Surrogate-model predictions

Mo3Ga(110) on CuBS2(101); estimated r²SCAN+rVV10 (remark: this method failed a lab check: work of separation); separation work: 3.14 J/m2
SrPd2(100) on YAg(100); estimated r²SCAN+rVV10; separation work: 2.79 J/m2
Pm-3m LaSn3(111) on P42/mmc PtS(100); estimated r²SCAN+rVV10 (remark: this method failed a lab check: work of separation); separation work: 2.19 J/m2
Hf2S(10-12) on BiF3(010); estimated r²SCAN+rVV10 (remark: this method failed a lab check: work of separation); separation work: 2.61 J/m2